Approximate values from a learned model for known or invented materials

Q: What does ML-DFT-r2SCAN give for TiHf2N2(12-32) in No. 166?
A: The work function Φ is 3.27 eV.

Q: What does ML-DFT-r2SCAN give for Ir5Ge4(211) in No. 83?
A: The work function Φ is 4.92 eV.

Task: estimate the ML-DFT-r2SCAN result for the (100) surface of Ca2Mg2Cu in Cmc21.
Answer: work function Φ 2.96 eV

Q: What does ML-DFT-r2SCAN give for TiPd4In3(100) in No. 59?
A: The work function Φ is 4.49 eV.

Task: estimate the ML-RPBE result for Sc3Cu(221) in No. 221.
Answer: work function Φ 3.24 eV

Q: What does ML-DFT-r2SCAN give for LaRhSi2(110) in No. 63?
A: The work function Φ is 2.91 eV.

Task: estimate the ML-DFT-r2SCAN result for Al7Ge2(0001) in No. 166.
Answer: work function Φ 4.28 eV

Task: estimate the ML-DFT-r2SCAN result for Be6Ba(10-14) in No. 166.
Answer: work function Φ 2.60 eV